Neural-network predictions for known or invented materials

Crystal & Theory & Remark & Result \\
\hline
tungsten disilicide (001) deposited on Bi$_4$Te$_3$ (01$\bar{1}$5) & ML-r²SCAN+rVV10 & this method failed a lab check & W$_{sep}$ 1.35 J m-2 \\
AuSn on Ge(001) & ML-DFT-r2SCAN & - & energy per unit interface area 0.66 J m-2 \\